Surrogate-model predictions

estimated r2SCAN+rVV10 run on P6_3/mmc Zn(0001)/P-6m2 InSe(0001) (remark: this method failed a lab check: work of separation) finished: W_sep = 0.34 J/m2
estimated r2SCAN+rVV10 run on P2_1/c ZrO2(11-1)/Cmc2_1 Ag2GeS3(100) finished: W_sep = 0.38 J/m2
estimated r2SCAN+rVV10 run on Fm-3m Ag(111)/P-3m1 Ag2BaS2(0001) (remark: this method failed a lab check: work of separation) finished: W_sep = 1.14 J/m2
estimated r2SCAN+rVV10 run on Pm-3m ZrRu(110)/P-3m1 Ni2In3(01-11) finished: W_sep = 2.66 J/m2
estimated r2SCAN+rVV10 run on P2_12_12 Pd7Se4(010)/I4/mmm ZrH2(101) finished: W_sep = 2.24 J/m2
estimated r2SCAN+rVV10 run on Fm-3m YH2(110) on Fm-3m Cs2SnCl6(110) (remark: this method failed a lab check: work of separation) finished: W_sep = 1.43 J/m2
estimated r2SCAN+rVV10 run on Fm-3m Pd(111)/Cmmm BiTi8O7(010) finished: W_sep = 3.43 J/m2
estimated r2SCAN+rVV10 run on P63/mmc Ru(10-11) on Pmc21 AlGaN2(100) [wurtzite (11-20)] (remark: this method failed a lab check: work of separation) finished: W_sep = 2.89 J/m2
estimated r2SCAN+rVV10 run on Al(001)/YSi(111) (CrB structure) stack (remark: this method has passed no lab check, and failed one on pairs that react) finished: W_sep = 1.89 J/m2
estimated r2SCAN+rVV10 run on Ca(111)/Al-terminated Nb2AlC(0001) (211 MAX structure) stack (remark: this method has passed no lab check, and failed one on pairs that react) finished: W_sep = 1.84 J/m2
estimated r2SCAN+rVV10 run on I-4 ZnIn2Se4(100)/P-4m2 InGaP2(001) [zincblende (100)] finished: W_sep = 0.98 J/m2
estimated r2SCAN+rVV10 run on Pm-3m UO3(110)/I-42d CuInSe2(103) finished: W_sep = 0.66 J/m2